- V5Ru8Au5 [R3], (10-11) surface: ML-DFT-r2SCAN work function 4.62 eV